Estimated by a model fitted to DFT

tetragonal Ba2Nb5O9 (001)/cubic GeTe (110) by surrogate r2SCAN+rVV10 (remark: this method failed a lab check: work of separation) => work of separation 1.08 J/m²
Pm-3m ErMg(100) on Fm-3m Mg2Si(110) by surrogate r2SCAN+rVV10 (remark: this method failed a lab check: work of separation) => work of separation 1.98 J/m²
tetragonal Cr5B3 (001)/L21 Co2FeAl (110) by surrogate r2SCAN+rVV10 => work of separation 5.15 J/m²
Pnma Pt2Ge3(100) on P21/m V2O5(001) by surrogate r2SCAN+rVV10 (remark: this method failed a lab check: work of separation) => work of separation 1.66 J/m²